Output of a DFT surrogate for materials that may not exist (not calculations).

With ML-r2SCAN, we obtain for NbOs₄Cr in P4/mmm, #123 a Drude plasma energy (maximum over directions) of 6.23 eV.
With ML-r2SCAN, we obtain for Ti₆Tl₂ZnGe₅ in Imm2, #44 a Drude plasma energy (maximum over directions) of 2.74 eV.